crystal & space group & case & theory & remark & result \\
\hline
Sc$_3$CoC$_4$ deposited on 3C-SiC (001) & - & - & ML-r2SCAN & - & interface energy 1.66 J/m² \\
SnF$_4$ & #139 & Ni$_{Sn}$, in the growth that favours it most & ML-r2SCAN+rVV10 with HSE06 band edges & further charges may be stable & formation energy with Fermi level in mid gap 2.08 eV \\
PdUBr$_6$ & #5 & - & ML-r2SCAN+rVV10 & - & electron effective mass 9.6 electron masses \\
Zn$_2$OS & #122 & O vacancy migration, ion charge: -2, path: the easiest & ML-r2SCAN on a learned potential's paths & - & migration barrier 1.83 eV \\
SrAl$_4$O$_7$ (100) [C2/c]/Y$_3$Al$_5$O$_{12}$ (100) [Ia$\bar{3}$d] heterojunction & - & - & ML-r2SCAN+rVV10 with HSE06 band edges & - & valence offset (film less substrate) 0.42 eV \\
amorphous Si59N19Bi19Sr3 oxide & - & - & ML-r2SCAN+rVV10 & a learned potential made the glass & density 3.95 g/cm³ \\
LaYPdSe3 & P21/m & - & ML-DD-RSH-CAM with spin-orbit coupling & - & predicted band gap 0.60 eV \\
Ca$_2$SI$_2$ & #164 & (0001) slab & ML-r2SCAN+rVV10 & - & ionization energy 6.73 eV \\
GaTaNb2S6 & P-3m1 & - & ML-r2SCAN+rVV10 & - & formation energy -1.14 eV per atom \\
Zr$_2$CuAl & #38 & - & ML-r2SCAN & - & shear modulus 46.9 GPa \\
InGaAs (31.25% In)/AlAsSb (43.75% Sb) heterostructure on InP(001) & - & - & ML-HSE06 + SOC & this method failed a lab check & hole barrier from the first layer into the second 0.16 eV \\
Fm-3m RbCl(100) on P31c Si3N4(10-10) & - & - & ML-r2SCAN+rVV10 with HSE06 band edges & - & valence offset (film less substrate) -1.50 eV \\
Ge/In$_{0.0625}$Ga$_{0.9375}$As$_{0.875}$Sb$_{0.125}$ heterostructure on AlAs$_{0.75}$Sb$_{0.25}$(001) & - & - & ML-HSE06 + SOC & this method failed a lab check & electron barrier from the first layer into the second -0.01 eV \\
IrGa & #11 & (10$\bar{1}$) slab & an ML model of the study of adsorption in HSE06 (starting from r2SCAN's structures) & - & adsorption energy of CO by HSE06 -1.93 eV \\
BaLaCuThS$_5$ & #62 & - & ML-r2SCAN & - & bulk modulus 64 GPa \\
ScPtSb (110) [F$\bar{4}$3m]/LuNbO$_4$ (110) [C2/c] heterojunction & - & - & ML-r2SCAN+rVV10 with HSE06 band edges & - & valence offset (film less substrate) 4.21 eV \\
PtSn$_2$ deposited on BeTe (001) & - & - & ML-r2SCAN with HSE06 band edges & this method failed a lab check & electron barrier 1.85 eV \\
MgCTe2 & P63/mmc & Te vacancy & ML-HSE06 & further charges may be stable & transition level above valence band (0/-1) 0.97 eV \\
Zn$_4$Fe$_2$Mo$_3$S$_7$O$_9$ & #19 & - & ML-r2SCAN+U & - & formation energy -1.33 eV per atom \\
monolayer InSe on Ir(100) & - & - & ML-r2SCAN+rVV10 & - & unrelaxed work of separation 2.04 J/m² \\
TaNb2Fe5 & R3m & - & ML-r2SCAN & - & bulk modulus 182 GPa \\
BaGa$_2$Se$_4$ & #121 & (101) slab & an ML model of the study of adsorption in HSE06 (starting from r2SCAN+rVV10's structures) & - & adsorption energy of CO by HSE06 -0.33 eV \\
Cs$_2$TeF$_4$ & #166 & at 300 K & ML-r2SCAN & - & isotopically pure lattice thermal conductivity 0.65 W/(m K) \\
KTaSi$_3$O$_9$ & #188 & - & ML-r2SCAN & without LO-TO splitting & highest zone-center phonon 1195 cm⁻¹ \\
Na$_3$SbO$_3$ & #217 & Sb$_{i}$, in the growth that favours it most & ML-r2SCAN with HSE06 band edges & further charges may be stable & formation energy with Fermi level in mid gap 4.08 eV \\
amorphous Ta44Al36Sb11Ti9 oxide & - & - & an ML model of a learned potential & - & density 5.26 g/cm³ \\
Tl$_2$TeO$_3$ & #62 & at 300 K & ML-r2SCAN+rVV10 & - & isotopically pure lattice thermal conductivity 0.80 W/(m K) \\
Sr$_{11}$Ga$_9$Ag$_3$ & #62 & (210) slab & ML-RPBE & - & adsorption energy of H by RPBE -0.47 eV \\
SrAlSiF & P21/c & - & ML-r2SCAN & - & static dielectric constant 17.0 \\
Cs$_8$FeCo$_3$CuAg$_3$H$_{24}$ & #7 & - & ML-r2SCAN & - & hole mass 18.5 m_e \\
Pd$_6$As & #176 & (0001) slab & ML-RPBE & - & adsorption energy of CH3 by RPBE 0.94 eV \\
HfNi$_2$Ga deposited on InP (001) & - & - & ML-r2SCAN & - & interface energy 0.19 J/m² \\